Task: estimate the ML model of a sum over the Fermi surface (r²SCAN on LDA's structure, without spin-orbit coupling) result for Ti6IrSn (space group Pm-3).
Answer: average plasma frequency 2.42 eV

Q: What does ML-r²SCAN give for monoclinic CaMgIn (space group C2, monoclinic)?
A: The Drude plasma energy ħΩ_p is 3.39 eV.

Q: What does ML-r²SCAN give for Ag3SeF8 (space group C222)?
A: The Drude plasma energy ħΩ_p is 0.75 eV.

Task: estimate the ML-r²SCAN+U result for hexagonal Cu<sub>2</sub>ZnNiO<sub>5</sub> (space group P6/mmm, hexagonal).
Answer: Drude plasma energy ħΩ_p 1.58 eV

Q: What does ML-r²SCAN give for tetragonal MgTi<sub>5</sub>Co<sub>3</sub>Ir<sub>3</sub> (space group P4/mmm, tetragonal)?
A: The Drude plasma energy ħΩ_p is 2.89 eV.

Q: What does ML-r²SCAN give for YTi4N5 (space group P21/m)?
A: The Drude plasma energy ħΩ_p is 4.33 eV.

Q: What does ML-r²SCAN give for orthorhombic Ta<sub>3</sub>O<sub>2</sub> (space group Aem2, orthorhombic)?
A: The Drude plasma energy ħΩ_p is 1.06 eV.

Task: estimate the ML-r²SCAN result for cubic Lu<sub>6</sub>Ge<sub>2</sub>ON (space group Fm-3m, cubic).
Answer: Drude plasma energy ħΩ_p 4.07 eV

Task: estimate the ML-r²SCAN result for Sc5Ti6AlGa4Ir2 (space group P4/mmm).
Answer: Drude plasma energy ħΩ_p 1.88 eV

Q: What does an ML model of the bands' velocities (r²SCAN, with PBEsol's spin-orbit correction) give for hexagonal Nb<sub>3</sub>Ag<sub>8</sub>Se<sub>3</sub> (space group P-6, hexagonal)?
A: The r2SCAN plasma frequency is 2.60 eV.

Task: estimate the ML-r²SCAN result for TaRhTe2 (space group P21/m).
Answer: Drude plasma energy ħΩ_p 1.99 eV

Q: What does ML-r²SCAN give for tetragonal Zr<sub>2</sub>Pt<sub>9</sub>In (space group P4/mmm, tetragonal)?
A: The Drude plasma energy ħΩ_p is 2.84 eV.

Q: What does ML-r²SCAN give for orthorhombic VOsPdRh<sub>5</sub> (space group Pbam, orthorhombic)?
A: The Drude plasma energy ħΩ_p is 4.72 eV.

Q: What does ML-r²SCAN give for orthorhombic LaMn<sub>2</sub>SiC (space group Cmcm, orthorhombic)?
A: The Drude plasma energy ħΩ_p is 1.76 eV.

Q: What does ML-r²SCAN give for tetragonal MgIn<sub>2</sub>Ga<sub>9</sub> (space group P4/mmm, tetragonal)?
A: The Drude plasma energy ħΩ_p is 8.61 eV.

Task: estimate the ML-r²SCAN result for rhombohedral Sr<sub>4</sub>CoGe<sub>2</sub>Ir (space group R3m, rhombohedral).
Answer: Drude plasma energy ħΩ_p 2.39 eV

Q: What does ML-r²SCAN give for orthorhombic Fe<sub>5</sub>MoCr<sub>6</sub> (space group Cmmm, orthorhombic)?
A: The Drude plasma energy ħΩ_p is 3.16 eV.

Task: estimate the ML-r²SCAN result for tetragonal Cu<sub>2</sub>PdPt<sub>4</sub>Rh<sub>2</sub> (space group I4/mmm, tetragonal).
Answer: Drude plasma energy ħΩ_p 5.45 eV

Task: estimate the ML-r²SCAN result for orthorhombic Ag<sub>6</sub>SnSb (space group Pmm2, orthorhombic).
Answer: Drude plasma energy ħΩ_p 5.27 eV

Task: estimate the ML-r²SCAN result for orthorhombic Fe<sub>2</sub>Cu<sub>3</sub>Si<sub>3</sub>Rh<sub>4</sub> (space group Amm2, orthorhombic).
Answer: Drude plasma energy ħΩ_p 3.12 eV

Task: estimate the ML-r²SCAN result for Mg12In3Ga4Ge2 (space group P1).
Answer: Drude plasma energy ħΩ_p 3.72 eV

Task: estimate the ML-r²SCAN+rVV10 result for tetragonal CaNdY<sub>2</sub>Se<sub>4</sub> (space group P4mm, tetragonal).
Answer: Drude plasma energy ħΩ_p 4.69 eV

Task: estimate the ML-r²SCAN result for cubic Cu<sub>3</sub>Ag (space group F-43m, cubic).
Answer: Drude plasma energy ħΩ_p 8.49 eV

Q: What does ML-r²SCAN give for orthorhombic Y<sub>4</sub>Ag<sub>3</sub>Zn (space group Pmm2, orthorhombic)?
A: The Drude plasma energy ħΩ_p is 3.17 eV.